Calculated results with some random noise added

compound; space group; system; method; remark; result
theta-Al2O3; -; missing aluminum atom beside silicon in place of one aluminum atom; approximate HSE06; "the host may rearrange around Si_Al–v_Al(+2); the host may rearrange around v_Al(+1)"; stabilization energy of the pair in Si_Al(+1) + v_Al(+1) → Si_Al–v_Al(+2) -0.83 eV
monoclinic HfO2; P21/c; complex of nitrogen at an oxygen site and interstitial copper; approximate HSE06; -; binding energy for N_O(-1) + Cu_i(+1) → N_O–Cu_i(0) 0.73 eV
wurtzite GaN; P63mc; B on Ga's site next to interstitial F; approximate HSE06; "B_Ga–F_i can rearrange into a lower defect; F_i can rearrange into a lower defect"; binding energy (positive if they attract) (B_Ga(0) + F_i(-1) → B_Ga–F_i(-1)) -0.4 eV
α-quartz SiO2; -; F on O's site next to N on O's site; approximate HSE06; F_O–N_O(+1) has rearranged away from the named sites; complex binding energy for total charge +1 1.25 eV
β-Ga2O3; -; interstitial oxygen paired with interstitial oxygen; approximate HSE06; -; binding energy when E_F lies at mid-gap 0.03 eV
wurtzite AlN; -; Be on the Al site paired with a Zn atom occupying an Al site; approximate HSE06; -; binding energy of the pair in charge state -1 0.18 eV
4H-SiC; -; O_C-Ti_Si pair; approximate HSE06; -; pair binding energy (O_C(0) + Ti_Si(-1) → O_C–Ti_Si(-1)) 1.42 eV
silicon; -; Ge on Si's site next to interstitial F; approximate HSE06; -; neutral binding energy -0.06 eV
zinc-blende GaAs; F-43m; nearest-neighbor pair of an indium atom occupying a gallium site and carbon in place of one arsenic atom; approximate HSE06; -; complex binding energy for total charge -1 -0.03 eV
monoclinic ZrO2; P21/c; C_O substitutional defect adjacent to C occupying one O site; approximate HSE06; a level of C_O–C_O may be missing; binding energy of the complex formed via C_O(+1) + C_O(+3) → C_O–C_O(+4) 4.77 eV
HfSiO4; I41/amd; P occupying one Si site as a nearest neighbour of P on the Si sublattice; approximate HSE06; -; neutral-state association energy 1.9 eV
bixbyite Y2O3; -; N_O-N_O pair; approximate HSE06; -; pair binding energy (N_O(0) + N_O(+2) → N_O–N_O(+2)) 4.01 eV